crystal; symmetry; case; functional; remark; result
ZrNi3/GaN (000-1) metal-semiconductor junction; -; -; ML-r²SCAN with HSE06 band edges; this method failed a lab check; φ_Bn 0.98 eV
Y8BSe3S4; R-3m; -; ML-DFT (r2SCAN); -; incompressibility 86 GPa
Ti3Cu4/AlGaN2 (000-1) metal-semiconductor junction; -; -; ML-r²SCAN with HSE06 band edges; this method failed a lab check; φ_Bn 1.40 eV
Fe3Cr12S20; P-1; (100) surface; ML-DFT (r2SCAN); -; r²SCAN adsorption energy of H -0.22 eV